# Estimates from a network trained on simulations for materials that may not exist

With ML-r²SCAN+rVV10, we obtain for I-42m Ag2BaGeS4(100) on F-43m GaAs(100), fit 2 (remark: this method failed a lab check) a work of separation of 1.01 J/m².